These calculated values have been blurred a little, so none is exact.

Density functional theory with approximate DFT-r2SCAN puts the transition level above valence band (0/-1) for the nitrogen–beryllium complex (N_C–Be_Si) in 4H-CSi at 0.46 eV.
For the migration barrier (in all three dimensions) of niobium-vacancy-assisted migration of niobium-site silver in Nb, approximate DFT-r2SCAN yields about 0.2 eV.
Our approximate DFT-HSE06 estimate of the segregation energy (from the interior of Si) for selenium substituted for germanium or silicon at the interface of Si0.5Ge0.5 grown on Si(110) (1.19×10¹⁴ atoms/cm²) (remark: the alloy is an ordered stand-in) is 0.0 eV.
System: Sr migration by the vacancy mechanism in ZrO2 (P21/c, monoclinic, on Zr's site, paired with a vacancy of Zr, charge -6) (remark: The guest and the vacancy have formal charges of one sign, so they may repel, and be kept together only by the definition); functional: approximate DFT-r2SCAN; upper bound on the migration barrier (in all three dimensions): about 3.89 eV.
Q: What is the approximate DFT-HSE06 segregation energy (from the interior of GaN) for Si_Al or Si_Ga at the AlN/GaN(0001) interface (2.85×10¹⁴ atoms/cm²)? A: about 0.23 eV.
Approximate DFT-r2SCAN binding energy (positive if they attract) (Si_Al(+1) + v_N(+1) → Si_Al–v_N(+2)) for Si on Al's site next to a vacancy of N in wurtzite AlN (P63mc): about -1.03 eV.
The approximate DFT-r2SCAN data give the free energy of segregation to grain boundaries for the Ta host with W solute at T = 500 K as 0.0 eV.
Applied to beryllium substituted for germanium or silicon at the interface of Si0.5Ge0.5 grown on Si(001) (1.69×10¹⁴ atoms/cm²) (remark: the alloy is an ordered stand-in), approximate DFT-HSE06 gives the partition energy (inside Si0.5Ge0.5 less inside Si) as about -0.68 eV.
For the segregation energy per defect of a (20-21) grain boundary in Ru with S in hole 1, approximate r2SCAN (Ansatz, relaxing) yields -1.3 eV.
According to approximate DFT-HSE06, the binding energy (positive if they attract) (F_O(+1) + Sr_Hf(+1) → F_O–Sr_Hf(+2)) for the strontium–fluorine complex (Sr_Hf–F_O) in monoclinic HfO2 (P21/c, monoclinic) (remark: the host may rearrange around F_O–Sr_Hf(+2); a lower state of F_O–Sr_Hf(+2) may be missing; the host may rearrange around Sr_Hf(+1)) equals 0.68 eV.
Next is Zn in Cu at 650 K, where approximate DFT-r2SCAN puts the segregation energy at the deepest site at -0.2 eV.
